ML-r2SCAN predicts that WIr6 (P63/m, no. 176) has a magnetisation of 0.022 T.